# Properties predicted by machine learning (not simulated directly)

Task: estimate the ML-r²SCAN+rVV10 result for amorphous Si81N19 oxynitride with 16% N (remark: a learned potential made the glass).
Answer: tensile modulus 95 GPa